Estimated by a model fitted to DFT

Crystal & Method & Remark & Work of separation [J/m²] \\
\hline
NbAu$_{2}$(10-10)/tetragonal BaTiO$_{3}$(100) junction & estimated r2SCAN+rVV10 & this method failed a lab check: work of separation & 3.27 \\
I4/mmm NbPd3(001) on Imm2 SrSi6N8(010) & estimated r2SCAN+rVV10 & this method failed a lab check: work of separation & 2.85 \\
HfMo$_{2}$(111)/Dy(0001) junction & estimated r2SCAN+rVV10 & - & 3.69 \\
ilmenite-type CaSnO$_{3}$(10-14)/Bi$_{2}$Al$_{4}$O$_{9}$(100) junction & estimated r2SCAN+rVV10 & - & 0.5 \\